Machine-learning estimates, not calculations

## BiSe₂(100) (C2/m)/MgF₂(110) (P4₂/mnm) interface
ML-predicted r2SCAN+rVV10 results
work of separation: 0.38 J m⁻²

## NiSb(101̄1) (P6₃/mmc)/CdS(110) (F4̄3m) interface
ML-predicted r2SCAN+rVV10 results
remark: this method failed a lab check: work of separation
work of separation: 1.15 J m⁻²

## Cmmm BiTi8O7(010) on Fdd2 Ba3P4(010)
ML-predicted r2SCAN+rVV10 results
remark: this method failed a lab check: work of separation
work of separation: 1.16 J m⁻²

## NdCd(111) (Pm3̄m)/TbMg(111) (Pm3̄m) interface
ML-predicted r2SCAN+rVV10 results
work of separation: 2.41 J m⁻²

## HoMg(110) (Pm3̄m)/TaO₂(100) (P4₂/mnm) interface
ML-predicted r2SCAN+rVV10 results
work of separation: 2.39 J m⁻²

## Hf(0001) (P6₃/mmc)/TaSi₂(0001) (P6₄22) interface
ML-predicted r2SCAN+rVV10 results
work of separation: 4.58 J m⁻²

## Pmmn RuB2(100) on Im-3m Ta(110)
ML-predicted r2SCAN+rVV10 results
work of separation: 5.44 J m⁻²

## Pd₅B₂(201) (C2/c)/PbCl₂(001) (Pnma) interface
ML-predicted r2SCAN+rVV10 results
remark: this method failed a lab check: work of separation
work of separation: 0.85 J m⁻²

## Ho(101̄0) (P6₃/mmc)/YNi₂(100) (Fd3̄m) interface
ML-predicted r2SCAN+rVV10 results
work of separation: 3.11 J m⁻²

## P312 SrGeTeO6(11-20) on Pmc21 InGaN2(100) [wurtzite (11-20)]
ML-predicted r2SCAN+rVV10 results
work of separation: 1.65 J m⁻²

## R-3c RhF3(01-12) on P63/mmc WS2(0001)
ML-predicted r2SCAN+rVV10 results
work of separation: 0.37 J m⁻²

## BaMoO₃(100) (Pm3̄m)/NbN(101̄0) (P6̄m2) interface
ML-predicted r2SCAN+rVV10 results
work of separation: 2.45 J m⁻²

## SnO₂(100) (P4₂/mnm)/ZnWO₄(010) (P2/c) interface
ML-predicted r2SCAN+rVV10 results
work of separation: 0.66 J m⁻²

## TiSi(001) (Pnma)/BaMg₂Bi₂(0001) (P3̄m1) interface
ML-predicted r2SCAN+rVV10 results
remark: this method failed a lab check: work of separation
work of separation: 1.25 J m⁻²

## Pm-3m ScRh3(111) on Fdd2 PtF4(100)
ML-predicted r2SCAN+rVV10 results
remark: this method failed a lab check: work of separation
work of separation: 2.89 J m⁻²

## P21/c LaTaO4(100) on P21/m ZrSe3(001)
ML-predicted r2SCAN+rVV10 results
work of separation: 0.52 J m⁻²

## HfC(100) (Fm3̄m)/Ba₄As₂O(001) (I4/mmm) interface
ML-predicted r2SCAN+rVV10 results
remark: this method failed a lab check: work of separation
work of separation: 0.73 J m⁻²

## V₅Si₃(101) (I4/mcm)/Pt₂Si₃(0001) (P6₃/mmc) interface
ML-predicted r2SCAN+rVV10 results
work of separation: 3.89 J m⁻²

## Sn(100) (I4₁/amd)/Ag₃Sn(021) (Pmmn) interface
ML-predicted r2SCAN+rVV10 results
work of separation: 1.21 J m⁻²

## CaHBr(001) (P4/nmm)/Si₃N₄(101̄0) (P31c) interface
ML-predicted r2SCAN+rVV10 results
work of separation: 0.41 J m⁻²

## PbClF(001) (P4/nmm)/SrHCl(001) (P4/nmm) interface
ML-predicted r2SCAN+rVV10 results
work of separation: 0.59 J m⁻²

## P42/mnm TaO2(100) on P-6m2 WC(10-10)
ML-predicted r2SCAN+rVV10 results
work of separation: 2.14 J m⁻²

## Mo₅Ge₃(101) (I4/mcm)/CaSnO₃(0001) (R3̄) interface
ML-predicted r2SCAN+rVV10 results
remark: this method failed a lab check: work of separation
work of separation: 1.17 J m⁻²

## ScGe₂(001) (Cmcm)/Pd₄Se(110) (P4̄2₁c) interface
ML-predicted r2SCAN+rVV10 results
work of separation: 3.58 J m⁻²